Estimates for ideal, clean interfaces

Compound & Method & Work of separation per unit area [J m-2] \\
\hline
LaCuOS(001)/In$_{4}$Se$_{3}$(100) stack & ML-r2SCAN+rVV10 & 1.15 \\